Estimates for ideal, clean interfaces

| Compound | Functional | Remark | Result |
|---|---|---|---|
| Nb3S4(10-10)/Ti9Se2(010) | ML-predicted r2SCAN+rVV10 | - | work of interfacial separation 1.8 J m-2 |
| hexagonal cadmium selenide (10-10)/strontium sulfide (100) | ML-predicted r2SCAN+rVV10 | - | work of interfacial separation 0.5 J m-2 |
| LaGa2(0001)/cubic niobium nitride (100) | ML-predicted r2SCAN+rVV10 | - | work of interfacial separation 1.8 J m-2 |
| tantalum nitride (11-20) [P-62m]/cobalt disilicide (110) | ML-predicted r2SCAN+rVV10 | - | work of interfacial separation 2.3 J m-2 |
| Im-3m Nb(110) on I4/mmm TiH2(112) | ML-predicted r2SCAN+rVV10 | - | work of interfacial separation 2.9 J m-2 |
| SrPd5(10-10)/LiZn(111) | ML-predicted r2SCAN+rVV10 | - | work of interfacial separation 3 J m-2 |
| YPt3(100)/cobalt disilicide (110) | ML-predicted r2SCAN+rVV10 | - | work of interfacial separation 4.2 J m-2 |
| iron(II,III) oxide (110)/zinc telluride (110) | ML-predicted r2SCAN+rVV10 | this method failed a lab check: work of separation | work of interfacial separation 0.8 J m-2 |
| F-43m GaSb(100) on Pmmm KAuO2(010) | ML-predicted r2SCAN+rVV10 | - | work of interfacial separation 0.5 J m-2 |
| Pnma SrTa2O6(100) on Pnma CaTiO3(100) | ML-predicted r2SCAN+rVV10 | - | work of interfacial separation 2.6 J m-2 |
| Fd-3m TiW(110) [bcc (110)] on Pmmn Ag3Sn(001) | ML-predicted r2SCAN+rVV10 | - | work of interfacial separation 2.9 J m-2 |
| strontium titanate (110)/zirconium triselenide (101) | ML-predicted r2SCAN+rVV10 | - | work of interfacial separation 0.4 J m-2 |
| indium(001)/cubic germanium telluride (110) | ML-predicted r2SCAN+rVV10 | this method failed a lab check: work of separation | work of interfacial separation 0.7 J m-2 |
| Fm-3m BaO(100) on R3m BaTiO3(11-20) | ML-predicted r2SCAN+rVV10 | - | work of interfacial separation 0.6 J m-2 |
| strontium(001) on top of fluorite-structured nickel disilicide (111) | ML-predicted r2SCAN+rVV10 | this method has passed no lab check, and failed one on pairs that react | work of separation (WoS) 1.8 J m-2 |
| Cmcm Hf3AlN(010) on Pm-3m PdCu3(110) | ML-predicted r2SCAN+rVV10 | - | work of interfacial separation 4.5 J m-2 |